# Neural-network predictions (not first-principles results)

| Formula | Symmetry | Case | Functional | Remark | Result |
|---|---|---|---|---|---|
| triclinic Rb<sub>4</sub>BeNb<sub>2</sub>Te<sub>8</sub> | P-1 | - | ML-DD-r²SCANH with spin-orbit coupling | - | estimated band gap 1.8 eV |
| cubic ordered GaAs<sub>0.75</sub>P<sub>0.25</sub> | P-43m | V<sub>Ga</sub> migration, ion charge: 3, path: the easiest | ML-r²SCAN on a learned potential's paths | - | migration barrier 2.0 eV |
| As4Se8S | I4/m | (110) surface | ML-r²SCAN+rVV10 | - | ionization potential 5.4 eV |
| Mg4SSe3 | R3m | - | an ML model of an optimally tuned hybrid with spin-orbit coupling | - | estimated band gap 4.6 eV |
| amorphous Mo55Al24Nb21 oxide | - | - | ML-r²SCAN+rVV10 | a learned potential made the glass | Young's modulus 51 GPa |
| C15 ZrW<sub>2</sub> (111) grown on cubic CaO (100) | - | - | ML-r²SCAN+rVV10 | this method failed a lab check | work of separation 1.6 J/m² |
| Y2WO6 | Aem2 | temperature: 300 | ML-r²SCAN | - | mean lattice thermal conductivity with one isotope of each element at 300 K by the Boltzmann equation in r2SCAN 2.6 W/(m K) |
| CuGaTe2 | I-42d | Sb on Te's site | an ML model of the study of a defect (r²SCAN+rVV10, against HSE06's band edges) | further charges may be stable | defect's formation energy in mid-gap, under the growth that favours it 0.3 eV |
| triclinic C<sub>32</sub>H<sub>28</sub>MnO<sub>10</sub> | P-1 | - | ML-HSE06 | - | estimated band gap 2.9 eV |
| tetragonal InWO<sub>3</sub> | I4mm | - | ML-r²SCAN | - | estimated band gap 0.0 eV |
| tetragonal PbClF (001)/cubic In<sub>2</sub>O<sub>3</sub> (110) heterointerface | - | - | ML-r²SCAN+rVV10 with HSE06 band edges | - | valence offset (film less substrate) -0.2 eV |
| rhombohedral trifluoride-type AlF<sub>3</sub> (10−10)–Au (111) interface | - | - | ML-r²SCAN+rVV10 with HSE06 band edges | - | electron barrier 2.9 eV |
| ZnSe (110) with a Be overlayer | - | - | ML-r²SCAN | - | interface energy 1.7 J/m² |
| cubic YPdSb | F-43m | Ge<sub>Sb</sub> center | ML-r²SCAN with HSE06 band edges | further charges may be stable | transition level above valence band (0/-1) 0.0 eV |
| Sr2Mg7 | R-3m | (01-12) surface | ML-r²SCAN | - | surface energy 0.7 J/m² |
| Al0.8125Ga0.1875P/AlP on Al0.1875Ga0.8125P(001) | - | - | ML-HSE06+SOC | this method failed a lab check | electron barrier from the first layer into the second -0.1 eV |
| β-(In<sub>x</sub>Ga<sub>1−x</sub>)<sub>2</sub>O<sub>3</sub> (x = 0.125)–β-Al<sub>x</sub>In<sub>1−x</sub>GaO<sub>3</sub> (x = 0.5) heterointerface, (010) orientation, at the in-plane lattice constant of β-Al<sub>0.25</sub>Ga<sub>1.75</sub>O<sub>3</sub> | - | - | an ML model of a dielectric-dependent hybrid+SOC | this method failed a lab check | electron barrier from the first layer into the second 0.1 eV |
| orthorhombic Ca<sub>3</sub>Pt<sub>6</sub>Bi<sub>5</sub> | Pmmn | - | ML-r²SCAN | - | energy of formation -0.6 eV per atom |
| tetragonal Sc<sub>5</sub>SbSi<sub>2</sub>(001) surface | I4/mcm | - | ML-RPBE | - | adsorption energy of H by RPBE -0.7 eV |
| Ga<sub>2</sub>AsP (001) with a PtSi overlayer | - | - | ML-r²SCAN | - | interface energy 0.8 J/m² |
| 3C-SiC (001) with a Gd<sub>5</sub>Si<sub>3</sub> overlayer | - | - | ML-r²SCAN with HSE06 band edges | this method failed a lab check; 4f levels left out | electron barrier 0.4 eV |
| monoclinic Na<sub>2</sub>SeO<sub>4</sub>·H<sub>2</sub>O | P2<sub>1</sub> | - | ML-r²SCAN | - | bulk modulus 31 GPa |
| Mg4ZnO5 | C2/m | N on O's site | ML-r²SCAN with HSE06 band edges | further charges may be stable | transition level above valence band (0/-1) 2.1 eV |
| Hf6RhSn | Pm-3 | - | ML-r²SCAN | - | energy of formation -0.3 eV per atom |
| Al<sub>x</sub>Ga<sub>1−x</sub>N (x = 0.75)–In<sub>x</sub>Al<sub>1−x</sub>N (x = 0.125) heterointerface, (0001) orientation, at the in-plane lattice constant of GaN | - | - | ML-HSE06+SOC | this method failed a lab check | hole barrier from the first layer into the second 0.0 eV |
| monoclinic HfTaFeCo<sub>3</sub>(112) surface | P2/m | - | ML-r²SCAN | - | work function 4.4 eV |
| Sc4Ni3Ga16 | P4/mmm | - | ML-LDA | - | shear modulus 56 GPa |
| a-GaSbTeSe (atomic ratio Ga:Sb:Te:Se = 5:14:65:16) | - | - | ML-r²SCAN+D3 | a learned potential made the glass | formation energy 0.0 eV/atom |
| TlCoO3 | Pnma | - | ML-r²SCAN+U | - | hole mass 2.5 m_e |
| triclinic Cd<sub>7</sub>AlP<sub>16</sub> | P1 | - | ML-r²SCAN+rVV10 | without LO-TO splitting | top optical phonon 490 cm⁻¹ |
| P4/nmm LaOBr(001) on P-4m2 AlInP2(100) [zincblende (110)] | - | - | ML-r²SCAN+rVV10 with HSE06 band edges | - | valence offset (film less substrate) -2.2 eV |
| monoclinic Ge<sub>7</sub>Sb<sub>4</sub>Te<sub>2</sub>As<sub>11</sub> | P2<sub>1</sub>/m | - | ML-r²SCAN+rVV10 | - | energy of formation 0.0 eV per atom |